According to ML-r²SCAN+rVV10, CoSi (100) on ZrAl3 (001) (remark: this method failed a lab check) has a work of separation of 3.4 J/m².
At the ML-r²SCAN+rVV10 level, Li15Sn17O32 (space group C2) shows a formation energy from the elements of -1.8 eV per atom.
According to ML-r2SCAN, Ge3N4 (space group Fd-3m) has an electronic contribution to the dielectric constant of 6.3.
At the ML-r2SCAN level, LaSc3Cr8As8 (space group I4/mmm) shows a Drude plasma frequency of 2.0 eV.
At the ML-r²SCAN+rVV10 with HSE06 band edges level, the point defect Mn_Te in SiAsTe3 (space group R-3) (in the growth that favours it most) (remark: further charges may be stable) shows a formation energy ΔEf with the Fermi level at the center of the bandgap of 1.5 eV.
According to ML-r²SCAN+rVV10, C2/m NbTe2(10-1) on Pnma SrSnO3(010) (remark: this method failed a lab check) has a work of separation of 0.5 J/m².
At the ML-r²SCAN+rVV10, quasi-harmonic to first order level, Sr2Bi2O2Te3 (space group C2/m) shows a r2SCAN-calculated average linear thermal expansivity at T = 300 K of 15 ppm/°C.
According to ML-r2SCAN, BaNb4O6 (space group P4/mmm) (remark: without LO-TO splitting) has a top zone-centre optical mode of 621 cm⁻¹.
According to ML-r2SCAN, PdCu3 on InGaP2(110) has an interfacial energy γ of 0.5 J/m².
According to ML-r²SCAN+rVV10 with HSE06 band edges, an As2Te3 (100)/InGaO3 (11-20) junction has a VBM of As2Te3 relative to InGaO3 of 1.8 eV.
According to ML-r2SCAN, the Zr2NbC3(011) surface (space group Immm) has an electron work function of 2.8 eV.
According to ML-r²SCAN+rVV10, the C2H4P2TeS(010) surface (space group Pc) has an E_surf of 0.2 J/m².
At the ML-r²SCAN with HSE06's shift level, melt-quenched amorphous tantalum bismuth hafnium oxynitride (Bi/(Ta+Bi+Hf) = 0.16, Hf/(Ta+Bi+Hf) = 0.14, N/(N+O) = 0.26) (remark: a learned potential made the glass; this method failed a lab check) shows an estimated Tauc bandgap Eg of 3.4 eV.
According to ML-r2SCAN, CuInHfS3 (space group Cmcm) has an average electron effective mass of 0.7 m_0.
According to ML-r2SCAN, Zr2P2Po (space group P42/nmc) has a shear elastic modulus of 35 GPa.
According to ML-r2SCAN, the a-SiO2/a-HfO2 heterostructure with a ternary oxide interlayer of 75 cation% Nb and 25 cation% Sc (remark: a learned potential made the glass; this method failed a lab check; the HfO2 is largely crystalline) has a ΔVt of -0.14 V.